Machine-learning estimates, not calculations

Q: What does ML-predicted r2SCAN+rVV10 give for magnesium germanium arsenide (110) [I-42d] covered by iron platinum (001) [P4/mmm] (remark: this method failed a lab check: work of separation)?
A: The work of separation is 2.8 J/m².

Q: What does ML-predicted r2SCAN+rVV10 give for NaInSe2(11-20) [R-3m] covered by nickel monosilicide (001) [Pnma] (remark: this method failed a lab check: work of separation)?
A: The work of separation is 1.2 J/m².

Task: estimate the ML-predicted r2SCAN+rVV10 result for Ti-ended pentatitanium trisilicide (10−11) (Mn5Si3 structure) covered by antimony(0001) (remark: this method has passed no lab check, and failed one on pairs that react).
Answer: work of separation 1.9 J/m²

Task: estimate the ML-predicted r2SCAN+rVV10 result for iron platinum (001) [P4/mmm] covered by tetrairon nitride (111) [Pm-3m].
Answer: work of separation 5.5 J/m²